Surrogate-model predictions

{"compound": "alpha-quartz GeO2", "space_group": "No. 152", "system": "In–vacancy complex (In_{Ge}–V_{Ge})", "method": "ML-HSE06", "remark": "shallow levels aren't counted", "(2-/-) thermodynamic transition level above the valence band edge [eV]": 4.02}
{"compound": "wurtzite GaN", "space_group": "P63mc", "system": "Ni on Ga's site next to interstitial Li", "method": "ML-HSE06", "remark": "shallow levels aren't counted", "(0/+) thermodynamic transition level above the valence band edge [eV]": 0.39}
{"compound": "cubic GaAs", "system": "Cu–Mn complex (Cu_{i}–Mn_{i})", "method": "ML-predicted HSE06", "remark": "shallow levels aren't counted", "(-/0) thermodynamic transition level above the valence band edge [eV]": 1.34}
{"compound": "Si-I", "system": "Li–Se complex (Li_{Si}–Se_{Si})", "method": "ML-predicted HSE06", "remark": "shallow levels aren't counted", "(-/0) thermodynamic transition level above the valence band edge [eV]": 1.08}
{"compound": "cubic ZnSe", "system": "As–F complex (As_{Se}–F_{Se})", "method": "ML-estimated HSE06", "remark": "shallow levels aren't counted", "(0/+) thermodynamic transition level above the valence band edge [eV]": 0.17}
{"compound": "molybdenite (MoS2)", "space_group": "No. 194", "system": "Ca–Co complex (Ca_{Mo}–Co_{i})", "method": "estimated HSE06", "remark": "shallow levels aren't counted", "(-/0) thermodynamic transition level above the valence band edge [eV]": 0.24}
{"compound": "low quartz (SiO2)", "system": "F–Li complex (F_{O}–Li_{i})", "method": "ML-estimated HSE06", "remark": "shallow levels aren't counted", "(2-/0) thermodynamic transition level above the valence band edge [eV]": 7.66}
{"compound": "diamond (C)", "system": "Mn–Ni complex (Mn_{i}–Ni_{i})", "method": "ML-HSE06", "remark": "shallow levels aren't counted", "(2+/3+) thermodynamic transition level above the valence band edge [eV]": 0.19}
{"compound": "cubic Sc2O3", "space_group": "Ia-3", "system": "Ge on Sc's site next to interstitial Cu", "method": "ML-estimated HSE06", "remark": "shallow levels aren't counted", "(3+/4+) thermodynamic transition level above the valence band edge [eV]": 0.25}
{"compound": "4H-SiC", "system": "Cl–Co complex (Cl_{C}–Co_{C})", "method": "estimated HSE06", "remark": "shallow levels aren't counted", "(0/+) thermodynamic transition level above the valence band edge [eV]": 2.47}
{"compound": "monoclinic HfO2", "system": "Hf–P complex (Hf_{O}–P_{Hf})", "method": "ML-HSE06", "remark": "shallow levels aren't counted", "(2-/-) thermodynamic transition level above the valence band edge [eV]": 4.92}
{"compound": "B3 AlAs", "system": "F–Cr complex (F_{As}–Cr_{i})", "method": "surrogate HSE06", "remark": "shallow levels aren't counted", "(0/+) thermodynamic transition level above the valence band edge [eV]": 1.07}
{"compound": "baddeleyite (ZrO2)", "system": "Sn–Sn complex (Sn_{Zr}–Sn_{Zr})", "method": "estimated HSE06", "remark": "shallow levels aren't counted", "(4-/2-) thermodynamic transition level above the valence band edge [eV]": 4.53}
{"compound": "InGaZnO4", "space_group": "No. 10", "system": "Hf–Mg complex (Hf_{In}–Mg_{Ga}), alloy with ordered site occupancy", "method": "ML-estimated HSE06", "remark": "shallow levels aren't counted", "(0/+) thermodynamic transition level above the valence band edge [eV]": 0.14}
{"compound": "c-In2O3", "system": "Mn–W complex (Mn_{In}–W_{In})", "method": "surrogate HSE06", "remark": "shallow levels aren't counted", "(3+/4+) thermodynamic transition level above the valence band edge [eV]": 0.46}
{"compound": "corundum (Al2O3)", "system": "vacancy–Ni complex (V_{Al}–Ni_{i})", "method": "ML-estimated HSE06", "remark": "shallow levels aren't counted", "(-/0) thermodynamic transition level above the valence band edge [eV]": 1.74}